Neural-network predictions for materials that may not exist (not first-principles results).

NaTaO3 (001)–Zn (0001) interface
functional: ML-r2SCAN+rVV10 with HSE06 band edges
Ec − EF at the interface: 0.13 eV

4H-structured SiC (11−20)–Ga (010) interface
functional: ML-r2SCAN+rVV10 with HSE06 band edges
Ec − EF at the interface: 1.56 eV

ThO2 (111)–Os (0001) interface
functional: ML-r2SCAN+rVV10 with HSE06 band edges
Ec − EF at the interface: 2.70 eV

Y2SiO5 (001)–Ni (111) interface
functional: ML-r2SCAN+rVV10 with HSE06 band edges
Ec − EF at the interface: 3.39 eV

Bi(0001) on AlN(11−20) (wurtzite structure)
functional: ML-r2SCAN+rVV10 with HSE06 band edges
Ec − EF at the interface: 3.25 eV

Hf-terminated SrHfO3 (101)–Pb (001) interface
functional: ML-r2SCAN+rVV10 with HSE06 band edges
Ec − EF at the interface: 2.58 eV

Ca-terminated CaZrO3 (010)–Ni (111) interface
functional: ML-r2SCAN+rVV10 with HSE06 band edges
Ec − EF at the interface: 2.15 eV

PbF2 (111)–Hf (0001) interface
functional: ML-r2SCAN+rVV10 with HSE06 band edges
Ec − EF at the interface: 2.04 eV

BaO-terminated BaZrO3 (001)–TiAl (101) interface
functional: ML-r2SCAN+rVV10 with HSE06 band edges
Ec − EF at the interface: 0.71 eV

PbF2 (111)–Ta (110) interface
functional: ML-r2SCAN+rVV10 with HSE06 band edges
Ec − EF at the interface: 2.26 eV

ZnTiO3 (10−14)–V (110) interface
functional: ML-r2SCAN+rVV10 with HSE06 band edges
Ec − EF at the interface: 0.96 eV

Bi2O3 (−101)–Cu (111) interface
functional: ML-r2SCAN+rVV10 with HSE06 band edges
Ec − EF at the interface: 1.50 eV

HfGeO4 (001)–Ca (111) interface
functional: ML-r2SCAN+rVV10 with HSE06 band edges
Ec − EF at the interface: 1.47 eV

polar orthorhombic hafnia-structured HfO2 (110)–Ga (010) interface
functional: ML-r2SCAN+rVV10 with HSE06 band edges
Ec − EF at the interface: 2.34 eV

α-silicon nitride-structured Si3N4 (10−10)–Ta (110) interface
functional: ML-r2SCAN+rVV10 with HSE06 band edges
Ec − EF at the interface: 3.43 eV

In(101) on B2O3(01−11) (trigonal boria structure)
functional: ML-r2SCAN+rVV10 with HSE06 band edges
Ec − EF at the interface: 2.67 eV